Machine-learning estimates, not calculations

Compound  Functional  Remark  Work of separation [J/m²]
Bi(0001)/FePt(101) interface  estimated r2SCAN+rVV10  -  1.6
Ca(110)/ThTe(111) interface  estimated r2SCAN+rVV10  -  1.2
Th₃N₄(0001)/Cu₂CdSiSe₄(010) interface  estimated r2SCAN+rVV10  -  1
HfC(100)/HfSi₂(010) interface  estimated r2SCAN+rVV10  -  2.8
Fe(110) on LaInO3(100) (orthorhombic perovskite structure)  estimated r2SCAN+rVV10  this method failed a lab check: a work of adhesion's change between two substrates  2.1
LiTl(100)/Y₂Ti₂O₇(100) interface  estimated r2SCAN+rVV10  this method failed a lab check: work of separation  1.4
ScAl₃(100)/GaO₂H(100) interface  estimated r2SCAN+rVV10  this method failed a lab check: work of separation  1.6
W₂C(101)/SrZn₂As₂(0001) interface  estimated r2SCAN+rVV10  this method failed a lab check: work of separation  2.3
P63/mmc Lu(10-10) on Fm-3m Pt(100)  estimated r2SCAN+rVV10  -  6
V₃Sb(110)/BaMoO₃(110) interface  estimated r2SCAN+rVV10  -  3.4
P21/c NdPO4(001) on P63/mmc Sc2O2S(0001)  estimated r2SCAN+rVV10  -  1
BiFeO₃(112̄0)/Li₂Te(110) interface  estimated r2SCAN+rVV10  -  1
C2/m CuAl(11-2) on F-43m NbRuSb(110)  estimated r2SCAN+rVV10  this method failed a lab check: work of separation  2.8
body-centered cubic W(111)/ZnTe(111)A interface  estimated r2SCAN+rVV10  this method failed a lab check: work of separation  2.2
RbO(001)/CuGaS₂(110) interface  estimated r2SCAN+rVV10  -  0.3
KBiS₂(101̄4)/Nb₂Se₉(001) interface  estimated r2SCAN+rVV10  -  0.3
Pnnm Pd2B(101) on I41md NbAs(001)  estimated r2SCAN+rVV10  -  3.8
hexagonal Co(0001)/WSi₂(001) interface  estimated r2SCAN+rVV10  -  4
film of V(110) on rock salt-type NbN(110)  estimated r2SCAN+rVV10  this method has passed no lab check, and failed one on pairs that react  4.7
Ag₂SiO₃(010)/KPrTe₂(101̄4) interface  estimated r2SCAN+rVV10  -  1.4
CaMg₂N₂(0001)/Sb₂Te₂Se(0001) interface  estimated r2SCAN+rVV10  -  0.4
AlInP₂(100) [zincblende (110)]/LaCrO₃(001) interface  estimated r2SCAN+rVV10  -  2.1
TmMg(100)/TiSi₂(010) [Cmcm] interface  estimated r2SCAN+rVV10  -  3.3
hexagonal NbN(101̄0)/LuIr₂(110) interface  estimated r2SCAN+rVV10  -  3
PdSb₂(100)/tetragonal YSi₂(001) interface  estimated r2SCAN+rVV10  -  1.2
BeO₂H₂(001)/CuPN₂(101) interface  estimated r2SCAN+rVV10  -  1.1
SiO₂(101) [I4̄2d]/CsO(010) interface  estimated r2SCAN+rVV10  -  1.2
GaAs(110)/La₂GeI₂(0001) interface  estimated r2SCAN+rVV10  -  0.2
Pm-3m FeRh(100) on Ia-3 Ho2O3(110)  estimated r2SCAN+rVV10  this method failed a lab check: work of separation  2.1
I4/mcm Mo5Si3(100) on Pm-3m BaMoO3(110)  estimated r2SCAN+rVV10  -  2.1
film of RuAl(110) on Al-terminated aluminium diboride-type AlB₂(0001)  estimated r2SCAN+rVV10  this method has passed no lab check, and failed one on pairs that react  4.3
Im-3m Fe(110) on Pnnm InS(100)  estimated r2SCAN+rVV10  this method failed a lab check: work of separation  2.3